Estimates, from a fitted model

ML-estimated smallest direct gap [electron volts]:
AuIS: 1.8
AgS2Sc: 2.7
Rb1.7TeH0.48N0.3Cl6: 3.5
Al2Hg3O6: 3.2
FeN2Sb: 1.3
ZrCu3Se4: 1.7
Al4As11GaIn6: 1.5
rhombohedral scandium(III) selenide (Sc2Se3) (R-3m): 1.8